Estimates, from a fitted model

# ML-estimated lattice constant a [Angstrom]; ML-estimated formation enthalpy [eV/at.]; ML-estimated total thermal conductivity [W m⁻¹ K⁻¹]; ML-estimated bulk modulus [GPa]
Ga5Nd (P6/mmm) = 4.847, -0.43, 19.6, 73
Pr2RuO2 (I4/mmm) = 4.242, -2.42, 10.2, 120
Fe4LaY (Fd-3m) = 7.52, -0.06, 9.2, 90
Al2PtS4 (P-3m1) = 4.981, -1.09, 4.86, 45
F6K2MnNa (R-3m) = 6.35, -3.02, 2.05, 47
BaAlAuO3F2 (P63/m) = 5.494, -2.58, 2.65, 74
Al12Lu3Mn (Pm-3m) = 5.436, -0.36, 24.8, 90
FeS0.6Se0.4 (P4/nmm) = 3.797, -0.47, 4.97, 36